{"formula": "KBaTiAgF8", "sg": "P312", "xc": "ML-DFT (r2SCAN)", "CBM effective mass [mₑ]": 31}
{"formula": "triclinic Fe3SrGe4Sb3P7", "sg": "P-1, #2", "xc": "ML-DFT (r2SCAN)", "CBM effective mass [mₑ]": 0.9}